Output of a DFT surrogate for real and hypothetical materials (not calculations):

We ran ML-HSE on an O11Sc4V2(111) slab in Cm (from the bulk band edges) and found that its electron affinity is 3.8 eV.

We ran ML-HSE on a N3PaSr2(110) slab in Fddd (from the bulk band edges) and found that its electron affinity is 0.8 eV.

We ran ML-HSE on a fluorite-type GeO2(331) slab (from the bulk band edges) and found that its electron affinity is 5.5 eV.

When an Al2Ga2O12SeTe(100) slab in P42nm (from the bulk band edges) is calculated with ML-r²SCAN, the electron affinity is 6.5 eV.

We ran ML-r²SCAN+rVV10 on an ordered SiTe1.5Se0.5(001) slab in I-4 (from the bulk band edges) and found that its electron affinity is 4.2 eV.

When the (001) surface of ZrUO5 in C2/c (from the bulk band edges) is calculated with ML-r²SCAN, the electron affinity is 5.1 eV.

When the (02-27) surface of Mg3In4O9 in R32 (from the bulk band edges) is calculated with ML-HSE, the electron affinity is 3.8 eV.

When a CsS5Se4(100) slab in I4122 (from the bulk band edges) is calculated with ML-HSE, the electron affinity is 3.6 eV.